At the ML-r²SCAN+rVV10 level, the F-43m InSb (110)/Fm-3m Rh2P (111) interface (remark: this method failed a lab check) shows an interfacial work of separation of 1.69 J/m².

At the ML-r²SCAN+rVV10 level, the Fd-3m MgRh2O4 (110)/Pm-3m LaSn3 (100) interface (remark: this method failed a lab check) shows an interfacial work of separation of 3.23 J/m².

At the ML-r²SCAN+rVV10 level, the P21/m Nb2Se3 (10-1)/R-3m B (01-12) interface (remark: this method failed a lab check) shows an interfacial work of separation of 1.27 J/m².

According to ML-r²SCAN+rVV10, the P63/mmc Ti3Al (0001)/P6/mmm ScB2 (0001) interface, fit 4 (remark: this method failed a lab check) has an interfacial work of separation of 6.57 J/m².

At the ML-r²SCAN+rVV10 level, the Pnnm OsAs2 (010)/R3m GeTe (11-20) interface (remark: this method failed a lab check) shows an interfacial work of separation of 1.10 J/m².

At the ML-r²SCAN+rVV10 level, the Pm-3m MgAg (100)/P63/mmc Ru (10-10) interface (remark: this method failed a lab check) shows an interfacial work of separation of 3.15 J/m².

At the ML-r²SCAN+rVV10 level, Fm-3m ScS(100) on P63mc CdBr2(0001) [4H polytype] (remark: this method failed a lab check) shows an interfacial work of separation of 0.37 J/m².

According to ML-r²SCAN+rVV10, the Pm-3m YPt3 (100)/P63/mmc YSF (0001) interface (remark: this method failed a lab check) has an interfacial work of separation of 1.20 J/m².

According to ML-r²SCAN+rVV10, the Pm-3m KZnF3 (100)/F-43m CuI (110) interface (remark: this method failed a lab check) has an interfacial work of separation of 0.28 J/m².

According to ML-r²SCAN+rVV10, the P-6m2 MoP (10-10)/Pbcn CaNb2O6 (100) interface (remark: this method failed a lab check) has an interfacial work of separation of 0.44 J/m².

According to ML-r²SCAN+rVV10, the Cmcm Sr3Sn2O7 (100)/Fm-3m TaN (100) interface (remark: this method failed a lab check) has an interfacial work of separation of 1.30 J/m².

According to ML-r²SCAN+rVV10, R-3m Bi2Se3(0001) on Cmc21 Si2N2O(010) (remark: this method failed a lab check) has an interfacial work of separation of 0.43 J/m².

At the ML-r²SCAN+rVV10 level, Cmcm YSi(111) on Fm-3m ScAs(100) (remark: this method failed a lab check) shows an interfacial work of separation of 1.38 J/m².

At the ML-r²SCAN+rVV10 level, the P42/mnm MoO2 (101)/Pmc21 AlInN2 (010) [wurtzite (10-10)] interface (remark: this method failed a lab check) shows an interfacial work of separation of 1.82 J/m².

At the ML-r²SCAN+rVV10 level, the F-43m InSb (111)A/Pnma SrZnO2 (101) interface (remark: this method failed a lab check) shows an interfacial work of separation of 0.83 J/m².

According to ML-r²SCAN+rVV10, the P-4m2 InGaP2 (100) [zincblende (110)]/Pm-3m PbTiO3 (110) interface (remark: this method failed a lab check) has an interfacial work of separation of 1.29 J/m².

According to ML-r²SCAN+rVV10, the Ia-3 Lu2O3 (110)/F-43m ZnSe (111)A interface (remark: this method failed a lab check) has an interfacial work of separation of 1.19 J/m².

According to ML-r²SCAN+rVV10, I-4 Ni3P(110) on R-3c IrF3(0001) (remark: this method failed a lab check) has an interfacial work of separation of 2.03 J/m².

At the ML-r²SCAN+rVV10 level, the R-3m B13C2 (01-12)/P31c Si3N4 (10-10) interface (remark: this method failed a lab check) shows an interfacial work of separation of 3.77 J/m².

At the ML-r²SCAN+rVV10 level, the F-43m BP (110)/R-3m CdCN2 (01-12) interface (remark: this method failed a lab check) shows an interfacial work of separation of 1.25 J/m².

According to ML-r²SCAN+rVV10, the Cmcm Zr3AlN (021)/P4/nmm TaMoN (001) interface (remark: this method failed a lab check) has an interfacial work of separation of 2.76 J/m².

At the ML-r²SCAN+rVV10 level, the P4/nmm LaCuOS (001)/I-42d CuGaSe2 (101) interface (remark: this method failed a lab check) shows an interfacial work of separation of 0.95 J/m².

According to ML-r²SCAN+rVV10, P63/mmc PtSb(10-11) on Fm-3m Ni(100) (remark: this method failed a lab check) has an interfacial work of separation of 3.21 J/m².

At the ML-r²SCAN+rVV10 level, the I4/mmm MoSi2 (001)/R3m NiS (11-20) interface (remark: this method failed a lab check) shows an interfacial work of separation of 2.19 J/m².